Machine-learning estimates, not calculations

1. monoclinic HfO2, nearest-neighbor pair of Y on the Hf site and Re at a Hf site: surrogate HSE06 (remark: shallow levels aren't counted) E(+2/+1) − E_VBM 2.09 eV